Bear in mind that RuMoZr has an ML-estimated longitudinal sound velocity of 5.7 km/s.